Predictions of a model fitted to DFT for real and hypothetical materials

an ML model of the study of adsorption in HSE06+D4 (starting from r²SCAN's structures) gives an ordered Nb3In0.75Al0.25(111) slab [Pmmm] an energy change on sulfur adsorption using the HSE06 hybrid functional with Grimme's D4 dispersion of -3.67 eV.